ML-r²SCAN predicts that Si at infinite dilution in face-centered tetragonal In has a heat of solution ΔH_sol from the pure element of 1.24 eV.
ML-r²SCAN gives a dilute Pt solute in Rh (Fm-3m) a heat of solution ΔH_sol from the pure element of -0.08 eV.
ML-r²SCAN gives a dilute Ta solute in Mn (I-43m) a heat of solution ΔH_sol from the pure element of -0.21 eV.
ML-r²SCAN+rVV10 gives Ca at infinite dilution in Bi (R-3m, No. 166) a heat of solution ΔH_sol from the pure element of -0.98 eV.
ML-r²SCAN predicts that a dilute Ti solute in Mg (I4/mmm) has a heat of solution ΔH_sol from the pure element of 0.74 eV.
ML-r²SCAN gives a dilute Ir solute in Ta (Im-3m) a heat of solution ΔH_sol from the pure element of -1.91 eV.
ML-r²SCAN gives Sr at infinite dilution in La (P63/mmc, No. 194) a heat of solution ΔH_sol from the pure element of 0.42 eV.
ML-r²SCAN predicts that Ga at infinite dilution in Sn (I41/amd, No. 141) has a heat of solution ΔH_sol from the pure element of 0.26 eV.
ML-r²SCAN+rVV10 gives Ag at infinite dilution in Sb (R-3m, No. 166) a heat of solution ΔH_sol from the pure element of 0.87 eV.
ML-r²SCAN gives a dilute Si solute in Zr (P63/mmc) a heat of solution ΔH_sol from the pure element of -0.98 eV.
ML-r²SCAN predicts that Ga at infinite dilution in Ti (P63/mmc, No. 194) has a heat of solution ΔH_sol from the pure element of -1.15 eV.
ML-r²SCAN gives Ga at infinite dilution in Ru (P63/mmc, No. 194) a heat of solution ΔH_sol from the pure element of -0.06 eV.
ML-r²SCAN gives Cu at infinite dilution in Re (P63/mmc, No. 194) a heat of solution ΔH_sol from the pure element of 0.74 eV.
ML-r²SCAN predicts that Cu at infinite dilution in Co (P63/mmc, No. 194) has a heat of solution ΔH_sol from the pure element of 0.42 eV.